Neural-network predictions for known or invented materials

Within ML-r2SCAN+rVV10, CrP2Se4 (No. 12) is found to have a plasma frequency of 1.36 eV. Within ML-r2SCAN, intermetallic Zr4RhSn (No. 124) is found to have a plasma frequency of 2.52 eV. Within ML-r2SCAN, the nickel molybdenum telluride NiMo6Te8 (No. 10) is found to have a plasma frequency of 1.22 eV. W3Nb4Mo (P4/mmm) was studied in ML-r2SCAN, where its plasma frequency equals 7.56 eV.